InGaP2(001) covered by RhIn by ML-r²SCAN => interface energy 0.69 J/m²
Pd3B on c-BN(001) by ML-r²SCAN with HSE06 band edges (remark: this method failed a lab check) => electron barrier 3.09 eV
cubic FeNi3(100) on top of tetragonal Cu2CdSiTe4(103) by ML-r²SCAN+rVV10 with HSE06 band edges (remark: this method failed a lab check) => electron barrier 0.75 eV
Ba3LaRhO6 in R-3c, No. 167 by ML-r²SCAN => mean electron mass 3.0 electron masses
amorphous SiO2/HfO2 stack with an oxide layer whose cations are 75% calcium and 25% europium by ML-r²SCAN (remark: a learned potential made the glass; this method failed a lab check; the HfO2 is largely crystalline) => threshold shift -0.768 V
rhombohedral ZnCO3(10-14) on top of orthorhombic perovskite BaTiO3(100), lattice match 2 by ML-r²SCAN+rVV10 with HSE06 band edges => valence offset (film less substrate) -0.72 eV
BaIrInGe2 in I4mm by ML-r²SCAN => bulk modulus 76 GPa
Sr2CdSn9S12 in Cc, No. 9 by ML-HSE06 => estimated band gap 1.67 eV
K9Si3Ni3PO16 in P1, at 300 K by ML-r²SCAN+U => isotopically pure lattice thermal conductivity 0.81 W/(m K)
Ga2TaO5 in Pnnm, No. 58, (010)-oriented surface by ML-r²SCAN+U => ionization potential 6.52 eV
amorphous SiO2/HfO2 stack with an oxide layer whose cations are 75% titanium and 25% polonium by ML-r²SCAN (remark: a learned potential made the glass; this method failed a lab check; the HfO2 is largely crystalline) => threshold shift -0.568 V
Hf2ZrIn3Sb3Se18 in P-1, No. 2 by ML-r²SCAN+rVV10 => energy of formation -0.75 eV per atom
TlSb(AsO4)2 in C2221, No. 20, (301)-oriented surface by ML-r²SCAN => surface energy 0.73 J/m²
Na3TbMo2O6 in C2/m, No. 12 by ML-r²SCAN+U (remark: 4f levels left out) => estimated band gap 3.42 eV
a-Al2O3–Pb3Sn interface by ML-r²SCAN (remark: a learned potential made the glass) => unrelaxed work of separation 0.27 J/m²
Ca2YAlTe5 in Cmc21, No. 36, La-on-Ca substitution (LaCa) by ML-r²SCAN+rVV10 with HSE06 band edges (remark: further charges may be stable) => transition level above valence band (+1/0) 1.65 eV